LaNi$_{5}$ (space group P6/mmm, hexagonal) / ML-r²SCAN / incompressibility K: 148 GPa
Y$_{2}$ScZn$_{3}$ (space group P4/mmm, tetragonal) / ML-r²SCAN / imaginary dielectric function ε$_{2}$ (interband only) at 3 eV: 13.1
BaGaAs$_{2}$ (space group I4/mmm, tetragonal) / ML-r2SCAN+rVV10 / elastic tensor component C$_{13}$: 27 GPa
MnCr2Hg3F12 (space group P42/mnm) / ML-r2SCAN+U / splitting between the top valence band and the next same-spin band: 0.032 eV
Mg$_{2}$V$_{3}$Ag$_{2}$ (space group Cmmm, orthorhombic) / ML-r²SCAN / Drude plasma energy (maximum over directions): 4.42 eV
Ca6NiP2 (space group P-62m) / ML-r2SCAN+rVV10 / mean atomic volume: 25.4 Å^3/atom
CsLiY$_{2}$Te$_{4}$ (space group P2/m, monoclinic) / ML-r2SCAN + spin-orbit coupling / valence-band spin splitting: 0.00 meV
Sn(SeO$_{3}$)$_{2}$ (space group P2$_{1}$/c, monoclinic), F atom occupying an O lattice site ($\mathrm{F_{O}}$), in the growth that favours it most / ML-r2SCAN with HSE06 band edges (remark: further charges may be stable) / E$_{form}$ at the VBM (q = +1): -1.55 eV